Calculated results with some random noise added

approximate HSE06 run on monoclinic O2Zr (P21/c, monoclinic), (H_i–Si_Zr) defect complex finished: pairing energy (Fermi level at the host's own trapped hole's level, energy released on pairing) = 0.07 eV
approximate HSE06 run on HfO4Si (I41/amd, tetragonal), (Y_Hf–N_O) defect complex (remark: N_O–Y_Hf(+4) may not be converged; the host may rearrange around N_O–Y_Hf(+1); the host may rearrange around N_O–Y_Hf(+4)) finished: ε(+4/+1) − Ev = 0.96 eV
approximate HSE06 run on α-Al2O3, (Va_O–Si_Al) defect complex (remark: Si_Al–v_O can rearrange into a lower defect; some electrons of Si_Al(-2) may be the host's own) finished: pairing energy (Si_Al^-2 + Va_O^0 -> (Si_Al–Va_O)^-2, energy released on pairing) = 2.5 eV
approximate HSE06 run on diamond cubic Si (Fd-3m, cubic), (Zn_Si–B_Si) defect complex finished: pairing energy (B_Si^-1 + Zn_Si^0 -> (B_Si–Zn_Si)^-1, energy released on pairing) = 0.55 eV
approximate HSE06 run on monoclinic HfO2, (Sr_Hf–Sc_Hf) defect complex (remark: the host may rearrange around Sc_Hf–Sr_Hf(0); the host may rearrange around Sc_Hf–Sr_Hf(-1)) finished: Ec − ε(0/-1) = 5.14 eV
approximate r2SCAN run on Ge (Fd-3m, cubic), Cu_i diffusion, diamond-cubic, singly positive (remark: The lowest form's or the saddle's largest moves, in the smaller cell and then in HSE06, add up to over 0.8 Å, so HSE06's value is less sure) finished: migration barrier for 3D diffusion = 0.27 eV
approximate HSE06 run on α-SnO (P4/nmm), In on Sn's site next to a vacancy of Sn finished: pairing energy (In_Sn^-1 + Va_Sn^-2 + 2 h⁺ -> (In_Sn–Va_Sn)^-1, energy released on pairing) = 0.18 eV
approximate r2SCAN run on BAs (F-43m), Si migration by the interstitial mechanism, zinc-blende, charge 0 finished: migration barrier for 3D diffusion = 2.02 eV
approximate HSE06 run on tetragonal O3SrTi, (Va_Ti–Nb_Ti) defect complex (remark: sensitive to the host's soft mode; the perfect host can distort, which the reference lacks; Nb_Ti–v_Ti can rearrange into a lower defect; v_Ti can rearrange into a lower defect) finished: pairing energy (Fermi level at the conduction band minimum, energy released on pairing) = -0.11 eV
approximate HSE06 run on zircon (O4SiZr), (N_O–F_O) defect complex finished: Ec − ε(+1/0) = 4.39 eV
approximate HSE06 run on alpha-GaN, (S_N–C_Ga) defect complex finished: ε(+2/+1) − Ev = 2.61 eV
approximate HSE06 run on rutile TiO2 (P42/mnm), Al on Ti's site next to F on O's site (remark: sensitive to the host's soft mode) finished: ε(+1/0) − Ev = 0.21 eV